| crystal | functional | remark | result |
|---|---|---|---|
| SiGe(110)/tetragonal zirconia(100) heterointerface, lattice match 2 | ML-r2SCAN+rVV10 with HSE06 band edges | - | valence band step from ZrO2 to SiGe 4.49 eV |
| zinc diphosphide (001)/RbNdS2(10-14) heterointerface | ML-r2SCAN+rVV10 with HSE06 band edges | 4f levels left out | valence band step from RbNdS2 to ZnP2 1.00 eV |
| Ibam Na3AgO2(001) on Pnma SnSe(100) | ML-r2SCAN+rVV10 with HSE06 band edges | - | valence band step from SnSe to Na3AgO2 -0.45 eV |
| barium sulfide (100)/magnesium hydride (100) heterointerface | ML-r2SCAN+rVV10 with HSE06 band edges | - | valence band step from MgH2 to BaS 0.96 eV |